The numbers that follow are not calculations or measurements: all are machine-learned estimates of what the specified method would give. Some random noise has been added.

We consider a layer of Sb(0001) on a substrate of Mo-ended cubic perovskite-type SrMoO3(001) with a sheet density of 4.8e14 F atoms per cm² sandwiched between them (remark: this method has passed no lab check, and failed one on pairs that react), for which the surrogate r2SCAN+rVV10 impurity-modified work of separation is 0.1 J/m2.
With the surrogate r2SCAN functional, the interfacial work of separation (both surfaces relaxed, impurity retained by the one that binds it more strongly) for an interface holding 12.2 N atoms per square nanometre between Pd(001) and O-ended PtCoO2(0001) (delafossite structure) (remark: not checked against measurements) works out to about 0.02 J/m2.
Note on Bi(0001) in contact with fluorite-type NiSi2(110) across an interface containing 1.4e15 Cl atoms per square centimetre (remark: this method has passed no lab check, and failed one on pairs that react): relaxed adhesion energy (work per area to split the interface, minimized over which surface keeps the impurity) with surrogate r2SCAN+rVV10 is about 1.19 J/m².
With surrogate r2SCAN, the impurity-modified work of separation for CrB-type NbB(111) coated with Mo(110), with a sheet density of 2.9e14 O atoms per cm² at the boundary (remark: not checked against measurements) is about 3.6 J/m².
[surrogate r2SCAN+rVV10] The relaxed adhesion energy (work per area to split the interface, minimized over which surface keeps the impurity) for Cr(110) bonded to HfO2(111) (baddeleyite structure) with S at an areal density of 6.2 nm^-2 in between (remark: this method failed a lab check: a work of adhesion's change between two substrates) is 0.52 J/m2.
The relaxed separation work obtained with surrogate r2SCAN+rVV10 for Pd(001)/SnO2(110) (rutile structure) with an amount of Ti equivalent to 0.73 ML between film and substrate (remark: this method failed a lab check: a work of adhesion's change between two substrates) is 3.07 J/m².
Our surrogate r2SCAN estimate of the work of separation for Au(001) on α-cristobalite-type SiO2(101) with H at 8.2 atoms per nm² between them (remark: not checked against measurements) is about 0.1 J/m².
Evaluating the relaxed adhesion energy (work per area to split the interface, minimized over which surface keeps the impurity) for a film of NiAl(110) on Si-ended CoSi(111) (FeSi structure) with N at an areal density of 5.3 nm^-2 at the interface (remark: not checked against measurements) with surrogate r2SCAN gives 2.2 J/m2.
In the case of TiN(001)/SiO2(0001) (quartz structure) with P at 0.54 monolayer coverage between film and substrate (remark: this method failed a lab check: a work of adhesion's change between two substrates), the relaxed separation energy per unit area from surrogate r2SCAN+rVV10 is 0.3 J/m².
The predicted impurity-modified work of separation for the RuAl(110)/ReB2(11-20) (rhenium diboride structure) interface after the addition of 9.4e14 atoms/cm² of Cl (remark: not checked against measurements), using surrogate r2SCAN, is 0.6 J/m².
Applied to Ce(111) deposited over an amount of Cl equivalent to 0.86 ML on TiSi2(111) (C54 structure) (remark: not checked against measurements), surrogate r2SCAN gives the relaxed adhesion energy (work per area to split the interface, minimized over which surface keeps the impurity) as about 0.77 J/m².
Using surrogate r2SCAN, we find that the interfacial work of separation for Os(0001) in contact with BeO(11-20) (wurtzite structure) across an interface containing 8.6 atoms/nm² of Cl (remark: not checked against measurements) is 0.06 J/m².
Surrogate r2SCAN+rVV10 predicts the relaxed work of separation for the interface between Mo(110) and rock salt-type TiN(110) containing S impurities at 7.9e14 cm⁻² (remark: this method has passed no lab check, and failed one on pairs that react) to be 1.93 J/m2.
In the surrogate r2SCAN description of an overlayer of W(110) on TaN(001) (rock salt structure) with 2.1e14 N atoms per square centimetre at the buried interface (remark: not checked against measurements), the work of separation is 3.4 J/m2.
Next is Os(0001)/TiO2(100) (rutile structure) with 1.2e15 S atoms per square centimetre between film and substrate (remark: not checked against measurements), where surrogate r2SCAN puts the film-substrate work of separation (including relaxation, with the impurity remaining on the surface where it is more stable) at about 0.35 J/m².
Property: film-substrate work of separation (including relaxation, with the impurity remaining on the surface where it is more stable); system: Cr(110) deposited over F at a dose of 1.3e15 cm^-2 on NiGe(011) (MnP structure) (remark: this method has passed no lab check, and failed one on pairs that react); surrogate r2SCAN+rVV10 value: 0.5 J/m2.
If you need the relaxed separation work for Os(0001)/CaF2(111) (fluorite structure) with Mg at a dose of 6.7e14 cm^-2 between film and substrate (remark: this method failed a lab check: a work of adhesion's change between two substrates), surrogate r2SCAN+rVV10 gives 1.10 J/m².
